Note: every value here is a machine-learned estimate of the named method's result; none was calculated or measured. Some random noise has been added.

If you need the binding energy (positive if they attract) (between neutral defects) for a pair made of a fluorine interstitial defect and an oxygen-site vacancy in rutile germanium dioxide (P42/mnm), ML-estimated HSE gives 7.6 eV.
The value we adopt for the ML-estimated HSE binding energy E_b (energy released on pairing) for neutral defects of bismuth substituting for germanium complexed with interstitial carbon (Bi_Ge–Cᵢ) in zinc-blende SiGe (ordered alloy phase) is 0.93 eV.
The value we adopt for the ML-estimated r²SCAN segregation energy (best interface site versus semiconductor bulk, negative values favour pile-up) of an extra Ru atom between lattice sites at the junction of gallium (α-gallium) and germanium(100) (remark: an idealized interface) is about -4.05 eV.
The ML-estimated HSE result for the association energy (neutral pair from neutral constituents, energy released on pairing) of an interstitial S atom complexed with a P-on-O substitution in alpha-quartz SiO2 (P3221, trigonal) is 2.39 eV.
Note that the ML-estimated HSE Eb for neutral defects (energy released on pairing) for an As–Al defect pair (As(Si)–Al(i)) in tetragonal hafnium(IV) silicate (No. 141) is 2.6 eV.
Based on ML-estimated HSE, the binding energy Eb for neutral defects (positive if bound) for the Hf-La pair (Hf(i)–La(Si)) in Si-I is estimated at 2.27 eV.
The ML-estimated HSE result for the pair binding energy (neutral defects, energy released on pairing) of Si incorporated on the O sublattice neighboring the Au interstitial in alpha-Al<sub>2</sub>O<sub>3</sub> (R-3c) is 2.6 eV.
Property: pair binding energy (neutral defects, > 0 is attractive); system: Zn at the Si position adjacent to a W interstitial (Zn_{Si}–W_{i}) in zinc-blende Si0.5Ge0.5 (atomically ordered alloy); ML-estimated HSE value: about 1.9 eV.
We consider interstitial C at the interface of YGa6 on germanium(100) (remark: an idealized interface), for which the ML-estimated r²SCAN segregation energy is about -1.7 eV.
The ML-estimated HSE prediction for the binding energy Eb (neutral defects, positive if bound) of the O-Sr pair (Oᵢ–Sr(Si)) in zircon (ZrSiO₄) is 1.46 eV.
ML-estimated HSE total association energy (energy released when the vacancy and all dopants come together, all species neutral) for the vacancy-centred SnTe3V cluster in elemental silicon: 8.82 eV.
We consider Al3Sc(111)/VSi-terminated trivanadium silicide (001) (A15 structure) with Mg at 8.4 atoms per nm² between film and substrate (remark: not checked against measurements), for which the ML-estimated r²SCAN interfacial work of separation is 1.35 J/m².
What does ML-estimated r²SCAN give for the minimum segregation energy (interface minus semiconductor interior, at the most favourable site) of the C-on-Si substitution at the junction of nickel triphosphide and silicon(110) (remark: an idealized interface)? 0.1 eV.
Q: What is the ML-estimated r²SCAN interfacial work of separation for palladium(111) on titanium dioxide (101) (rutile structure) with 13.0 atoms of P per square nanometre where the two meet (remark: not checked against measurements)? A: 0.17 J/m².
